Machine-learning estimates, not calculations

According to ML-estimated HSE06, interstitial Be paired with an O_i interstitial in β-Si3N4 (remark: shallow levels aren't counted) has a transition level for +1/0 relative to the VBM of 0.89 eV. According to ML-estimated HSE06, Ge occupying one La site and a vacancy left by a missing Al atom on neighbouring sites in rhombohedral LaAlO3 (remark: shallow levels aren't counted) has a transition level for +2/+1 relative to the VBM of 0.53 eV.